Learned estimates of DFT results for materials that may not exist

When monolayer α-In2Se3 (octahedral In down) on Ni(111) is calculated with ML-r²SCAN+rVV10 with HSE06 band edges (remark: this method failed a lab check), the electron barrier is -0.32 eV. We ran ML-HSE on ordered K0.25Na0.75BeCl3 (space group R32, rhombohedral) and found that its predicted band gap is 6.92 eV. We ran ML-r²SCAN with HSE06 band edges on ZrC on Si(001) (remark: this method failed a lab check) and found that its electron barrier is 0.34 eV. When Bi3FeCr2O12 (bismuth iron chromium oxide) (space group C2/c, monoclinic) is calculated with ML-HSE, the electronic permittivity is 5.44. We ran ML-r²SCAN+rVV10 on PbSn2TeSe2 (space group Pnma, orthorhombic) (temperature: 300) and found that its mean lattice thermal conductivity with one isotope of each element at 300 K by the Boltzmann equation in r2SCAN is 0.79 W/(m K). We ran ML-r²SCAN with HSE06's shift on non-crystalline P-doped B2O3 (24 cation % P) (remark: a learned potential made the glass; this method failed a lab check) and found that its predicted Tauc gap is 7.68 eV. When lithium replacing zinc in Zn3O(SO4)2 (space group P21/m, monoclinic) is calculated with ML-HSE (remark: further charges may be stable), the transition level above valence band (0/-1) is 0.57 eV. We ran ML-PBEsol+U on La2CoReO6 (space group P21/c) (remark: without LO-TO splitting) and found that its top optical phonon is 698 cm⁻¹. We ran ML-r²SCAN on a (001)-oriented surface of CsLa5Te8 (cesium lanthanum telluride) (space group C2/m, monoclinic) and found that its ionization potential is 4.32 eV. When non-crystalline La19.9Zr10.6Hf6.5Al3.7O39.2N20.2 is calculated with ML-r²SCAN+rVV10 (remark: a learned potential made the glass), the formation energy is -2.93 eV/atom. We ran ML-r²SCAN on Eu3MgC (europium magnesium carbide) (space group Pm-3m, cubic) and found that its resistivity at 300 K is 62 μΩ cm. We ran ML-r²SCAN on dilute-limit Ga incorporation in fcc Zn and found that its heat of solution from its element is 0.18 eV.